Approximate values: calculated results with some random noise added.

Checked the approximate r2SCAN segregation energy (from the interior of In0.25Ga0.75N) for Sb_N at the In0.25Ga0.75N/GaN(0001) interface (0.71×10¹⁴ per cm²) and got -0.01 eV.
In the approximate HSE06 description of C_As at the Al0.25Ga0.75As/GaAs(001) interface (1.56×10¹⁴ per cm²), the segregation energy (from the interior of Al0.25Ga0.75As) is 0.0 eV.
What does approximate HSE06 give for the segregation energy (from the interior of Si0.5Ge0.5) of Cl_i at the Si0.5Ge0.5/Si(001) heterointerface (1.69×10¹⁴ per cm²) (remark: the alloy is an ordered stand-in)? about 0.0 eV.
The predicted segregation energy (from the interior of Ge) for substitutional Tl on the Ge site at the GaAs/Ge(001) interface (1.55×10¹⁴ per cm²), using approximate HSE06, is -0.6 eV.
Based on approximate r2SCAN, the segregation energy (from the interior of Si) for Zn in place of Ge or Si at the interface of Ge on Si(111) (1.95×10¹⁴ per cm²) is estimated at -0.84 eV.
Note on O_i at the GaAs/Ge(001) heterointerface (1.55×10¹⁴ per cm²) (remark: a nearly equal site gives another shift): segregation energy (from the interior of Ge) with approximate r2SCAN is about -0.19 eV.
